Estimated by a model fitted to DFT

## BaSnO3(100) [Pm-3m]/LaOF(001) [P4/nmm] interface
ML-r2SCAN+rVV10 results
separation work: 1.98 J m-2

## Ta3Al2C(100) [P4132]/Os(10-11) [P63/mmc] interface
ML-r2SCAN+rVV10 results
separation work: 5.37 J m-2